Ba2B6O11 [P2/c]
functional: ML-r2SCAN
electronic dielectric constant: 2.8

ZnIn$_2$Te$_4$ [I$\bar{4}$], zinc vacancy migration, ion charge: 2, path: the easiest
functional: ML-HSE06 on a learned potential's paths
migration barrier E$_m$: 1.4 eV

a-SiYBO$_x$N$_y$ (Si:Y:B = 45:35:20, O:N = 55:45)
functional: ML-r²SCAN+rVV10
remark: a learned potential made the glass
formation energy per atom: -2.3 eV per atom

Lu4Ti3O12 [P-1]
functional: ML-HSE06
estimated bandgap: 4.5 eV

amorphous Al91Si9 oxynitride with 21% N
functional: ML-r2SCAN
remark: a learned potential made the glass
ε(0): 9

amorphous In44Si43Mo13 oxide
functional: ML-r²SCAN+rVV10
remark: a learned potential made the glass
density ρ: 4.7 g/cm^3

MgV$_3$Si$_2$O$_8$ [R$\bar{3}$m]
functional: ML-r²SCAN+U
electron band mass: 0.9 m0

YHfAu4 [P4/mmm]
functional: ML-r2SCAN
Drude plasma energy ħΩ_p: 3.7 eV

Rb2Cd3Br8 [C2/m], (110) surface
functional: ML-r²SCAN+rVV10
VBM depth below vacuum: 6.6 eV

cubic ScPdSb(110) on top of rhombohedral Sb$_2$Te$_3$(0001)
functional: ML-r²SCAN+rVV10 with HSE06 band edges
valence-band offset (film minus the substrate): 0.6 eV

RbPu$_2$F$_7$ [Cmmm]
functional: ML-r2SCAN
hole effective mass m$_p$*: 45 m0

(100) KCdBr$_3$ surface [Pnma]
functional: ML-r²SCAN+rVV10
surface energy: 0.3 J/m^2